Task: estimate the ML-r2SCAN meta-GGA result for trigonal Al4GaZn7 (P-3m1, No. 164).
Answer: room-temperature resistivity 5.4 μΩ-cm

Task: estimate the ML-r2SCAN+rVV10 with HSE06 band edges result for O_Te in monoclinic InZnAgTe3 (Cm, No. 8) (remark: further charges may be stable).
Answer: ε(0/−) − E_v 1.05 eV

Q: What does ML-r2SCAN meta-GGA give for cubic Ir2Pr2O7 (Fd-3m, No. 227) (remark: without LO-TO splitting)?
A: The highest-frequency Γ mode without LO–TO splitting is 646 cm⁻¹.

Task: estimate the ML-r2SCAN meta-GGA result for tetragonal Na4S (P-421c, No. 114).
Answer: mean linear CTE at room temperature 37.6 10⁻⁶/K

Q: What does ML-r2SCAN+rVV10 give for PtS2 monolayer supported on Re(10-10)?
A: The unrelaxed work of separation W_sep is 4.49 J m⁻².

Task: estimate the ML-r2SCAN meta-GGA result for a (10-110)-oriented surface of rhombohedral NdTlO2 (R-3m, No. 166) (remark: 4f levels left out).
Answer: ionization energy 4.44 eV

Q: What does ML-r2SCAN+rVV10 give for orthorhombic Cs2Sb (Pnma, No. 62)?
A: The hole effective mass is 1.67 m0.

Q: What does ML-r2SCAN meta-GGA give for Y6Ti2Zn16Pd5 (Immm)?
A: The plasma frequency ω_p is 2.53 eV.

Q: What does ML-RPBE give for a (101)-oriented surface of orthorhombic ReInN2 (Imma, No. 74)?
A: The RPBE-calculated hydrogen adsorption energy ΔE_H* is -0.57 eV.

Q: What does ML-r2SCAN+rVV10 give for amorphous Si47Nb41Se12 (remark: a learned potential made the glass)?
A: The Young modulus is 144 GPa.

Task: estimate the ML model of a dielectric-dependent hybrid+SOC result for β-Al0.75Ga1.25O3/β-AlIn0.5Ga0.5O3 on β-AlIn0.25Ga0.75O3(010) (remark: this method failed a lab check).
Answer: valence-band offset (first layer minus the second layer) 0.05 eV

Q: What does ML-r2SCAN+rVV10 give for a (10-17)-oriented surface of rhombohedral Sn2TlNaK6S4O4 (R3, No. 146)?
A: The surface energy per unit area is 0.47 J m⁻².

Task: estimate the ML-HSE06+SOC result for the AlxGa1−xN (x = 0.5625)–InxAl1−xN (x = 0.125) heterointerface grown on Mg0.0625Zn0.9375O(0001) (remark: this method failed a lab check).
Answer: conduction-band offset (second layer minus the first layer) 0.03 eV

Q: What does ML-r2SCAN+rVV10 with HSE06 band edges give for Os(0001)/zircon-structured ScPO4(100)?
A: The barrier height Φ_Bn is 2.40 eV.

Q: What does ML-HSE06+SOC give for the Sn–Si0.84375Ge0.125Sn0.03125 heterointerface grown on Si0.75Ge0.25(001) (remark: this method failed a lab check)?
A: The conduction-band offset (second layer minus the first layer) is -0.21 eV.

Q: What does ML-r2SCAN on a learned potential's paths give for O vacancy (V_O) diffusion in tetragonal Rh2O2Se (I4/mmm, No. 139) (ion charge: -2, path: the easiest)?
A: The diffusion barrier is 1.65 eV.